Estimates, from a fitted model

Columns: ML-estimated band gap [electron volts]; ML-estimated total thermal conductivity [W/m·K]; ML-estimated modulus of compression [GPa]
Ag2CoS4Sn: 1.52 0.9 55
Mg2Si0.85Bi0.15: 0.56 3.4 51
PbBi0.47Sb1.53Te4: 0.21 0.9 40
InCuBr0.17S1.83: 1.54 2.2 63
AsBeCsS3: 2.80 1.0 19
Ba6Mg3O32Re4W3: 2.81 1.8 90
GdScS2.1O0.9: 2.57 1.8 100
Tl3VSe3.97Te0.03: 1.32 0.28 25
AsBe2P3Sn2: 1.46 10 75
BeF1.96Cl0.04: 11.46 6.3 19
GeSb2Zn: 0.54 7.4 57
Zr0.55Ti0.45Cl4: 3.51 1.0 10
Br2Cr2O: 2.20 2.1 30
AsCl3La2: 1.89 1.2 51
Cr3CuK2Se6: 0.92 1.4 51
HoRbSSe: 3.43 2.3 44
Cl2Cs2I4Sn: 1.72 0.40 10
Ag3SBr0.3I0.7: 1.01 0.22 44
CrH3Ni3O6: 2.40 3.7 120
Br3KO13V2: 2.40 1.3 24
ordered Ga0.5In2.5Se4: 1.81 1.0 36
Ca6Mn3FeSi3N11: 1.99 4.2 120
Mn3O8Sr2 (C2/m): 1.74 3.7 130
NaLiTe0.6S0.4: 3.19 2.0 28
Co6O16Te2Zn3: 2.39 4.0 170
GeRbS4Y: 3.19 1.3 26
Cd3KMnRb12Sb7: 0.86 0.60 17
InLa3S7V: 1.40 0.9 58
KAl5PbO9: 4.70 2.8 74
LiAsSe2.91S0.09: 1.62 1.1 22
Na2Pt0.92Zr0.08I6O18: 2.46 1.2 32
Ca0.6Sr1.4RuO4: 0.79 2.5 130